Surrogate-model predictions

According to ML-predicted r2SCAN+rVV10, a Nb(110)/TiSi(210) stack (remark: this method has passed no lab check, and failed one on pairs that react) has a reversible work per unit area to separate the interface into two free surfaces of 3.68 J m⁻².
According to ML-predicted r2SCAN+rVV10, cubic LiCl(100) on rhombohedral Sr2NBr(10-11) has a work per unit area to separate the interface into two free surfaces of 0.38 J m⁻².
According to ML-predicted r2SCAN+rVV10, AuCu3-type TmIn3(111) on hexagonal AuSn(10-11) has a work per unit area to separate the interface into two free surfaces of 1.73 J m⁻².
At the ML-predicted r2SCAN+rVV10 level, orthorhombic Cs2Se3(010) on cubic NaBr(100) shows a work per unit area to separate the interface into two free surfaces of 0.23 J m⁻².
According to ML-predicted r2SCAN+rVV10, cubic Rb2Se(110) on orthorhombic SrHfO3(001) has a work per unit area to separate the interface into two free surfaces of 0.85 J m⁻².
According to ML-predicted r2SCAN+rVV10, fcc Pd(100) on orthorhombic Sr3Sn2O7(100) (remark: this method failed a lab check: work of separation) has a work per unit area to separate the interface into two free surfaces of 1.13 J m⁻².
According to ML-predicted r2SCAN+rVV10, hexagonal Tm(0001) on cubic ZrIr3(111) has a work per unit area to separate the interface into two free surfaces of 4.17 J m⁻².
According to ML-predicted r2SCAN+rVV10, α-Pt2Si(101) on tetragonal CdGeAs2(110) (remark: this method failed a lab check: work of separation) has a work per unit area to separate the interface into two free surfaces of 1.73 J m⁻².